compound  symmetry  case  functional  E_vac − E_VBM [eV]
Cs4SiI3  I-43m  (100) surface  ML-r2SCAN  2.7